ML estimates for possibly hypothetical materials (not calculations):

Rh (001) bonded to MgAl2O4 (001) / ML-r2SCAN+rVV10 with HSE06 band edges / n-type SBH: 3.58 eV
Ni(111) on La2SiO5(100) (X1 oxyorthosilicate structure) / ML-r2SCAN+rVV10 with HSE06 band edges / n-type SBH: 2.82 eV
Re (0001) bonded to SnO2 (101) / ML-r2SCAN+rVV10 with HSE06 band edges / n-type SBH: -0.03 eV
Ir(001) on La-ended La2SiO5(010) (X1 oxyorthosilicate structure) / ML-r2SCAN+rVV10 with HSE06 band edges / n-type SBH: 3.08 eV
Ti (0001) bonded to AlPO4 (10−12) / ML-r2SCAN+rVV10 with HSE06 band edges / n-type SBH: 2.63 eV
La(001) on Hf-ended SrHfO3(010) (orthorhombic perovskite structure) / ML-r2SCAN+rVV10 with HSE06 band edges / n-type SBH: 0.90 eV
Na (110) bonded to rutile-structured SiO2 (100) / ML-r2SCAN+rVV10 with HSE06 band edges / n-type SBH: 1.19 eV
W (110) bonded to ZrSiO4 (100) / ML-r2SCAN+rVV10 with HSE06 band edges / n-type SBH: 1.95 eV
Ag (111) bonded to LiNbO3 (11−20) / ML-r2SCAN+rVV10 with HSE06 band edges / n-type SBH: 0.77 eV
Cr (110) bonded to Ti-ended PbTiO3 (100) / ML-r2SCAN+rVV10 with HSE06 band edges / n-type SBH: 0.23 eV
CuPd (110) bonded to rutile-structured SiO2 (110) / ML-r2SCAN+rVV10 with HSE06 band edges / n-type SBH: 3.72 eV
NiAl(110) on CaZrO3(001) (orthorhombic perovskite structure) / ML-r2SCAN+rVV10 with HSE06 band edges / n-type SBH: 1.70 eV
Mg (0001) bonded to Nb2O5 (111) / ML-r2SCAN+rVV10 with HSE06 band edges / n-type SBH: 0.26 eV
Bi (0001) bonded to AlN (11−20) / ML-r2SCAN+rVV10 with HSE06 band edges / n-type SBH: 3.25 eV
Sn(100) on WO3(001) (monoclinic tungsten trioxide structure) / ML-r2SCAN+rVV10 with HSE06 band edges / n-type SBH: 0.21 eV
CuZn (110) bonded to CaTiO3 (100) / ML-r2SCAN+rVV10 with HSE06 band edges / n-type SBH: 0.22 eV
Na (110) bonded to CaSnO3 (001) / ML-r2SCAN+rVV10 with HSE06 band edges / n-type SBH: 0.21 eV
Hf (0001) bonded to anatase-structured TiO2 (101) / ML-r2SCAN+rVV10 with HSE06 band edges / n-type SBH: 0.01 eV
Cu3Au (111) bonded to YAlO3 (100) / ML-r2SCAN+rVV10 with HSE06 band edges / n-type SBH: 3.48 eV
Cu (001) bonded to LaGaO3 (120) / ML-r2SCAN+rVV10 with HSE06 band edges / n-type SBH: 2.34 eV
Cd (0001) bonded to ThO2 (111) / ML-r2SCAN+rVV10 with HSE06 band edges / n-type SBH: 2.37 eV
Mo (110) bonded to SnO2 (101) / ML-r2SCAN+rVV10 with HSE06 band edges / n-type SBH: -0.31 eV
Be (0001) bonded to Pb-ended PbTiO3 (100) / ML-r2SCAN+rVV10 with HSE06 band edges / n-type SBH: 2.03 eV
Hf (0001) bonded to SnO2 (101) / ML-r2SCAN+rVV10 with HSE06 band edges / n-type SBH: -0.24 eV